Machine-learning estimates for materials that may not exist (not calculations)

At the ML-HSE06 hybrid DFT level, substitutional potassium on the barium site (K_Ba) in β-BaAlF5 (remark: further charges may be stable) shows an ε(0/-1) − Ev of 1.21 eV.